# Surrogate-model predictions for possibly hypothetical materials

Compound, Space group, Case, Theory, Remark, Result
Ge(100)–W2B interface, -, -, ML-DFT (r2SCAN), -, interface energy 1.97 J/m²
non-crystalline TiO2/Ta2O5-doped ZrO2 (15.1 mol% TiO2 and 7.5 mol% Ta2O5), -, -, ML-r2SCAN with HSE06's shift, a learned potential made the glass; this method failed a lab check, predicted Tauc gap 4.50 eV
TaO(PO4), Imm2, -, ML-DFT (r2SCAN), -, predicted band gap 3.92 eV
Ru2LaAs2, I4/mmm, "As–Ru exchange defect, charge: 0", ML-DFT (r2SCAN), -, energy to exchange two nearby atoms 3.45 eV
"non-crystalline HfO2-ZrO2-MgO (37 mol% ZrO2 and 25 mol% MgO, balance HfO2)", -, -, ML-r2SCAN+rVV10, a learned potential made the glass, formation energy -3.56 eV/atom
ZnSb2F8, C2/m, -, ML-G0W0 with spin-orbit coupling, -, predicted band gap 7.18 eV
Co2ScSi2, I4/mmm, -, ML-DFT (r2SCAN), -, bulk modulus 170 GPa
C2H2BrN3, Pbca, -, ML-DFT (r2SCAN), -, mean linear thermal expansion at 300 K 27.1 ppm/K